These calculated values have been blurred a little, so none is exact

approximate HSE predicts that the Si_Hf–In_Hf center in monoclinic HfO2 (remark: some electrons of In_Hf–Si_Hf(-2) may be the host's own) has a pair binding energy (positive = bound) for In_Hf^- + Si_Hf^- ⇌ (In_Hf–Si_Hf)^2- of -0.41 eV.
approximate HSE gives the Ta_Hf–Si_Hf center in ordered Hf0.5Zr0.5O2 [Pc] (an ordered alloy) (remark: some electrons of Si_Hf–Ta_Hf(-4) may be the host's own; Si_Hf–Ta_Hf(-4) may not be converged; some electrons of Si_Hf(-2) may be the host's own; some electrons of Ta_Hf(-4) may be the host's own) a pair binding energy (positive = bound) for E_F at the CBM of -0.62 eV.
approximate HSE gives the K_i–Zr_Si center in alpha-quartz SiO2 [P3221] (remark: the host may rearrange around Zr_Si–K_i(-1); Zr_Si–K_i(-1) may not be converged; the host may rearrange around K_i(-1)) a pair binding energy (positive = bound) for Zr_Si^0 + K_i^- ⇌ (Zr_Si–K_i)^- of 0.37 eV.
approximate HSE gives the O_C–N_C center in 4H-SiC a pair binding energy (positive = bound) for N_C^+ + O_C^0 + 2 e⁻ ⇌ (N_C–O_C)^- of 0.71 eV.